Estimates for ideal, clean interfaces

According to ML-estimated r²SCAN+rVV10, tetragonal Nb$_{3}$Si$_{2}$(110) deposited on cubic Co$_{2}$MnSi(110) has an ideal work of separation of 4.06 J/m².
At the ML-estimated r²SCAN+rVV10 level, Pm-3m ZrRu(110) on P6422 TaSi2(0001) shows an ideal work of separation of 4.35 J/m².
At the ML-estimated r²SCAN+rVV10 level, monoclinic tantalum diarsenide (10-1) deposited on trigonal Ti$_{6}$O(0001) shows an ideal work of separation of 3.31 J/m².
At the ML-estimated r²SCAN+rVV10 level, C15 YPt$_{2}$(110) deposited on α-Ti$_{3}$SiC$_{2}$(0001) shows an ideal work of separation of 4.36 J/m².
At the ML-estimated r²SCAN+rVV10 level, fcc palladium(110) deposited on tetragonal Ta$_{4}$N$_{5}$(001) shows an ideal work of separation of 2.9 J/m².
At the ML-estimated r²SCAN+rVV10 level, cubic LaRu$_{2}$(110) deposited on tetragonal Hf$_{5}$Te$_{4}$(100) shows an ideal work of separation of 2.18 J/m².
According to ML-estimated r²SCAN+rVV10, Im-3m Ta(110) on R-3 ScCl3(0001) (remark: this method failed a lab check: work of separation) has an ideal work of separation of 0.36 J/m².
According to ML-estimated r²SCAN+rVV10, P63/mmc Nb4AlC3(0001) on R-3m NaYS2(10-14) (remark: this method failed a lab check: work of separation) has an ideal work of separation of 1.4 J/m².
According to ML-estimated r²SCAN+rVV10, cubic lanthanum monosulfide (100) deposited on rhombohedral Ba$_{2}$PCl(10-14) (remark: this method failed a lab check: work of separation) has an ideal work of separation of 0.65 J/m².
At the ML-estimated r²SCAN+rVV10 level, titanium dioxide (110) [P4$_{2}$/mnm] deposited on monoclinic indium tantalate (010) shows an ideal work of separation of 0.55 J/m².
According to ML-estimated r²SCAN+rVV10, cubic calcium(110) deposited on D03 triiron aluminide (100) has an ideal work of separation of 2.09 J/m².
According to ML-estimated r²SCAN+rVV10, R-3m CaCN2(01-12) on P2/c Lu2WO6(100) has an ideal work of separation of 0.97 J/m².
According to ML-estimated r²SCAN+rVV10, Cc Cu2GeS3(010) on Fm-3m PbSe(110) has an ideal work of separation of 0.53 J/m².
At the ML-estimated r²SCAN+rVV10 level, tetragonal bismuth oxyiodide (001) deposited on hexagonal molybdenum diselenide (0001) shows an ideal work of separation of 0.27 J/m².
According to ML-estimated r²SCAN+rVV10, hexagonal BaAg$_{5}$(0001) deposited on trigonal palladium thiophosphate (0001) (remark: this method failed a lab check: work of separation) has an ideal work of separation of 0.64 J/m².
According to ML-estimated r²SCAN+rVV10, CsCl-type TmTl(110) deposited on rhombohedral calcium carbonate (10-11) (remark: this method failed a lab check: work of separation) has an ideal work of separation of 1.11 J/m².